## α-FeSi$_{2}$ deposited on AlGaSb$_{2}$(001)
ML-r2SCAN results
interface energy E$_{int}$: 1.67 J/m2

## ReO$_{3}$ deposited on ZnO(0001)
ML-r2SCAN results
interface energy E$_{int}$: 0.70 J/m2